Estimated by a model fitted to DFT

| Compound | Method | Remark | Work of separation [J/m²] |
|---|---|---|---|
| AuSn(10-11)/bcc W(100) junction | surrogate r2SCAN+rVV10 | - | 3.7 |
| Pt2Si3(10-10)/KNbO3(100) junction | surrogate r2SCAN+rVV10 | this method failed a lab check: work of separation | 0.7 |